According to ML-PBE0, PbMn7Au8F32 [I422, tetragonal] has a ΔEf of -1.9 eV per atom.